Estimated by a model fitted to DFT

{"compound": "4H-silicon carbide", "space_group": "P6₃mc, No. 186", "system": "beryllium substituting for silicon paired with vanadium in an interstitial position", "method": "estimated hybrid DFT (HSE06)", "remark": "shallow levels aren't counted", "(0/+) defect level above the top of the valence band [eV]": 1.4}
{"compound": "baddeleyite-type HfO2", "system": "P at a site normally held by O directly beside a vacant O site", "method": "ML-HSE06", "binding energy when E_F lies at mid-gap [eV]": 1.71}